Pt2AlSn (space group P4/mmm) | ML-r²SCAN | bulk modulus 157 GPa
amorphous Si64La30Mg6 oxide | ML-r²SCAN (remark: a learned potential made the glass) | predicted gap with tail states 4.52 eV
Ca6InGa5Ge3P6 (space group Cc, monoclinic) | ML-r2SCAN+rVV10 | energy of formation -0.82 eV/atom
Mn8Bi3Sb3P (space group Pmmn, orthorhombic) | ML-r²SCAN | phonon-limited resistivity at 300 K 69 μΩ cm
I41/a SrWO4(001) on Fm-3m BaS(100) | ML-r2SCAN+rVV10 with HSE06 band edges | valence offset (film less substrate) -2.73 eV
GdTaO4 (space group I41/amd) | ML-r2SCAN+U (remark: without LO-TO splitting) | top optical phonon 889 cm-1
BaCuGa2Al (space group Cm, monoclinic) | ML-r²SCAN | shear modulus 35.7 GPa
monolayer MoSe2/ZrTe2 | ML-r2SCAN+rVV10 | unrelaxed work of separation 0.27 J/m²